Crystal	Functional	Remark	Modulus of elasticity [GPa]
amorphous Ta42La40Pb18 oxide	ML-r2SCAN+rVV10	a learned potential made the glass	70